{"compound": "tetragonal Sc2Mg2Cu2GaZn", "space_group": "P-4m2, tetragonal", "system": "neutral Ga monovacancy, Ga-rich", "method": "ML-DFT-r2SCAN", "change in total magnetic moment [μB]": 0.0}
{"compound": "tetragonal Y9Al2Co4Ge6", "space_group": "I4/mmm, tetragonal", "system": "neutral Co monovacancy, Co-rich", "method": "ML-DFT-r2SCAN", "change in total magnetic moment [μB]": 1.5}
{"compound": "orthorhombic CdIn2", "space_group": "Pnnm, orthorhombic", "system": "neutral In monovacancy, In-rich", "method": "ML-DFT-r2SCAN", "change in total magnetic moment [μB]": 0.0}
{"compound": "Ni5AlSe", "space_group": "P4/mmm", "system": "neutral Al vacancy, Al-rich", "method": "ML-DFT-r2SCAN", "change in total magnetic moment [μB]": 0.2}
{"compound": "tetragonal TaNi6Ga", "space_group": "P4/mmm, tetragonal", "system": "neutral Ga monovacancy, Ga-rich", "method": "ML-DFT-r2SCAN", "change in total magnetic moment [μB]": 0.0}
{"compound": "monoclinic GeSiP", "space_group": "C2/m, monoclinic", "system": "neutral Si monovacancy, Si-rich", "method": "ML-DFT-r2SCAN", "change in total magnetic moment [μB]": 0.0}
{"compound": "tetragonal BaCo2P2", "space_group": "I4/mmm, tetragonal", "system": "neutral P monovacancy, P-rich", "method": "ML-DFT-r2SCAN", "change in total magnetic moment [μB]": 0.0}
{"compound": "monoclinic Mg4Nb2O9", "space_group": "P21/c, monoclinic", "system": "neutral O monovacancy, O-rich", "method": "ML-DFT-r2SCAN", "change in total magnetic moment [μB]": 0.0}
{"compound": "tetragonal Cr5S4", "space_group": "I4/m, tetragonal", "system": "neutral Cr monovacancy, Cr-rich", "method": "ML-DFT-r2SCAN", "change in total magnetic moment [μB]": 3.2}
{"compound": "monoclinic AgHgPuO5", "space_group": "C2/c, monoclinic", "system": "neutral Hg monovacancy, Hg-rich", "method": "ML-DFT-r2SCAN", "change in total magnetic moment [μB]": 0.3}
{"compound": "monoclinic C7BN8", "space_group": "Cm, monoclinic", "system": "neutral N monovacancy, N-rich", "method": "ML-DFT-r2SCAN", "change in total magnetic moment [μB]": 0.8}
{"compound": "monoclinic Cr3Sb5O16", "space_group": "C2/c, monoclinic", "system": "neutral O monovacancy, O-rich", "method": "ML-r2SCAN+U", "change in total magnetic moment [μB]": 0.0}